# Estimates from a network trained on simulations for possibly hypothetical materials (not simulated directly)

When Sm2BiIrO8 (space group Amm2) is calculated with ML-r²SCAN, the electron effective mass is 7 m0.

When C₄H₂₀GeSe₄O₁₈V₆ (space group P1̄) is calculated with ML-r2SCAN+U+rVV10, the electron effective mass is 16 m0.

We ran ML-r2SCAN+rVV10 on RbBe₂Ca₂As₃ (space group R3̄m) and found that its electron effective mass is 0.5 m0.

When K2MoBr5Cl (space group Fmm2) is calculated with ML-r2SCAN+U+rVV10, the electron effective mass is 1.3 m0.

When SiMo(PO₄)₂ (space group I2₁3) is calculated with ML-r2SCAN+U, the electron effective mass is 13 m0.

We ran ML-r2SCAN+rVV10, without spin-orbit coupling, over all directions on Tl₂Se₃ (space group P1) and found that its electron effective mass is 0.4 m0.

When K2RbNp2InBr12 (space group P-1) is calculated with ML-r2SCAN+U, the electron effective mass is 19 m0.

When K₂Sb₂SeS₃ (space group P1) is calculated with ML-r2SCAN+rVV10, the electron effective mass is 0.6 m0.

When CdZn₃Te₄ (space group P4̄3m) is calculated with ML-r2SCAN+rVV10, the electron effective mass is 0.12 m0.

We ran ML-r²SCAN on MgSi(SO₄)₃ (space group P2₁/c) and found that its electron effective mass is 0.6 m0.

We ran ML-r2SCAN+U on PbUO₃ (space group Imma) and found that its electron effective mass is 2.4 m0.

When Ag₂AlAsS₄ (space group P1) is calculated with ML-r2SCAN+rVV10, the electron effective mass is 0.8 m0.